Approximate values from a learned model for known or invented materials (not calculations).

BaLa2O4 [Fd-3m], Y on Ba's site, in the growth that favours it most | ML-r²SCAN with HSE06 band edges (remark: further charges may be stable) | formation energy (E_F = E_g/2): -0.56 eV
InP [#216], Ge at the In position (GeIn) | an ML model of the study of a defect (r²SCAN+rVV10, against HSE06's band edges) (remark: further charges may be stable) | E_form (mid-gap Fermi level, growth conditions favoring the defect): 0.15 eV
Tl2LaAcSe4 [P2/m], N on Se's site, in the growth that favours it most | ML-r²SCAN+rVV10 with HSE06 band edges (remark: further charges may be stable) | formation energy (E_F = E_g/2): 1.86 eV
Cd3Mg2TeS4 [#119], As at the S position (AsS) | an ML model of the study of a defect (r²SCAN+rVV10, against HSE06's band edges, with one trapped carrier's self-interaction removed) (remark: further charges may be stable) | E_form (mid-gap Fermi level, growth conditions favoring the defect): 0.79 eV